Task: estimate the ML-r2SCAN+rVV10 with HSE06 band edges result for cubic CaS(100) with a wolframite-type InNbO₄(110) overlayer.
Answer: valence-band edge of InNbO₄ above that of CaS -2.08 eV

Q: What does ML-r2SCAN+rVV10 with HSE06 band edges give for hexagonal BeO(101̄0) with a cubic SrF₂(111) overlayer?
A: The valence-band edge of SrF₂ above that of BeO is -2.12 eV.

Task: estimate the ML-r2SCAN+rVV10 with HSE06 band edges result for Pnma YScO3(100) on Fm-3m RbI(110), fit 3.
Answer: valence-band edge of YScO₃ above that of RbI -0.27 eV

Q: What does ML-r2SCAN+rVV10 with HSE06 band edges give for cubic MgAl₂O₄(100) with a bixbyite Dy₂O₃(110) overlayer (remark: 4f levels left out)?
A: The valence-band edge of Dy₂O₃ above that of MgAl₂O₄ is 0.83 eV.

Task: estimate the ML-r2SCAN+rVV10 with HSE06 band edges result for Immm Rb2PtS2(013) on R-3m Ba3P2O8(0001).
Answer: valence-band edge of Rb₂PtS₂ above that of Ba₃P₂O₈ 2.65 eV

Q: What does ML-r2SCAN+rVV10 with HSE06 band edges give for Fm-3m LiI(100) on Pnma CaSnO3(001)?
A: The valence-band edge of LiI above that of CaSnO₃ is 1.63 eV.

Q: What does ML-r2SCAN+rVV10 with HSE06 band edges give for tetragonal XeF₂(110) with a hexagonal Li₃P(0001) overlayer?
A: The valence-band edge of Li₃P above that of XeF₂ is 2.30 eV.

Task: estimate the ML-r2SCAN+rVV10 with HSE06 band edges result for B1 MgO(100) with a cubic GaSb(111)A overlayer.
Answer: valence-band edge of GaSb above that of MgO 3.82 eV